At the ML-r2SCAN+rVV10 level, zinc thioaluminate in No. 155 shows an average linear thermal expansion coefficient at 300 K of 7.1 ppm/K. According to ML-HSE06, a N(O) center in Ag2MgGeO4 in No. 82 (remark: further charges may be stable) has a (0/+) CTL above the VBM of 0.19 eV. According to ML-r²SCAN, the (112) surface of La2PtAu3Zn4 in P-4m2 has a work function of 3.68 eV. According to ML-r2SCAN+rVV10, Na4CdSbP in No. 160 has an effective mass of holes of 0.74 m₀. At the ML-r2SCAN+D3 level, amorphous germanium-antimony-selenium (14 at.% Ge, 14 at.% Sb and 72 at.% Se) (remark: a learned potential made the glass) shows a formation energy E_f of -0.12 eV per atom. According to ML-r2SCAN+rVV10 with HSE06 band edges, Rh(111) on corundum-type Al2O3(11−20) has an n-type SBH of 3.72 eV. According to ML-HSE06 + spin-orbit coupling, In0.4375Al0.5Ga0.0625As/InAs grown on InAs(001) (remark: this method failed a lab check) has a ΔEv (In0.4375Al0.5Ga0.0625As relative to InAs) of -0.08 eV. According to ML-r2SCAN+U, Gd16Zr15N15O31 in No. 38 has an intraband plasma frequency of 0.97 eV. At the ML-r²SCAN level, Sr6Ti3Ni3AgPd4 in No. 11 shows an estimated energy gap of 0.00 eV. At the ML-HSE06 + spin-orbit coupling level, In0.5625Ga0.4375As0.125Sb0.875/GaAs1−xSbx (x = 0.5) grown on InP(001) (remark: this method failed a lab check) shows a ΔEv (In0.5625Ga0.4375As0.125Sb0.875 relative to GaAs0.5Sb0.5) of 0.56 eV. According to ML-HSE06, RbAgIrF6 in No. 3 has an estimated energy gap of 1.98 eV. According to ML-r²SCAN, Ti2Pt9Sr in P4/mmm has an intraband plasma frequency of 3.27 eV.